Learned estimates of DFT results (not simulated directly).

Calculations on amorphous Te0.75As0.25 with ML-r²SCAN+rVV10 (remark: a learned potential made the glass) yield a ρ of 5.53 g/cc.
With ML-r²SCAN+rVV10, we obtain for amorphous W0.77Sc0.23O2.655 (remark: a learned potential made the glass) a ρ of 5.27 g/cc.
Calculations on amorphous As79Hf21 oxynitride with 59% N with ML-r²SCAN+rVV10 (remark: a learned potential made the glass) yield a ρ of 5.71 g/cc.
Calculations on amorphous Zr0.81Pb0.19O1.81 with ML-r²SCAN+rVV10 (remark: a learned potential made the glass) yield a ρ of 6.06 g/cc.
With ML-r²SCAN+rVV10, we obtain for amorphous Hf0.69Al0.16Zn0.15O1.77 (remark: a learned potential made the glass) a ρ of 8.31 g/cc.
With ML-r²SCAN, we obtain for amorphous B17Fe69Mo14 (remark: a learned potential made the glass) a ρ of 7.87 g/cc.
With ML-r²SCAN+rVV10, we obtain for amorphous Hf0.5W0.38B0.12O2.32 (remark: a learned potential made the glass) a ρ of 6.77 g/cc.
With ML-r²SCAN+rVV10, we obtain for amorphous Si0.67Ca0.33O1.67 (remark: a learned potential made the glass) a ρ of 2.62 g/cc.
Calculations on amorphous Si69Ge17B11Ta3 oxynitride with 41% N with ML-r²SCAN+rVV10 (remark: a learned potential made the glass) yield a ρ of 3.09 g/cc.
With ML-r²SCAN, we obtain for amorphous P10Si8Ti82 (remark: a learned potential made the glass) a ρ of 4.53 g/cc.
With ML-r²SCAN+rVV10, we obtain for amorphous As48Sb15Se29Te8 (remark: a learned potential made the glass) a ρ of 5.00 g/cc.
With ML-r²SCAN+rVV10, we obtain for amorphous As5Ge10S28Te57 (remark: a learned potential made the glass) a ρ of 4.74 g/cc.
With ML-r²SCAN+rVV10, we obtain for amorphous Ti0.62Ta0.2Zr0.18O2.1 (remark: a learned potential made the glass) a ρ of 5.21 g/cc.
Calculations on amorphous Hf0.58Pb0.22In0.2O1.68 with ML-r²SCAN+rVV10 (remark: a learned potential made the glass) yield a ρ of 8.67 g/cc.
Calculations on amorphous Co48Fe7W19Y26 with ML-r²SCAN (remark: a learned potential made the glass) yield a ρ of 8.93 g/cc.
Calculations on amorphous C4Fe53P9Si34 with ML-r²SCAN (remark: a learned potential made the glass) yield a ρ of 6.09 g/cc.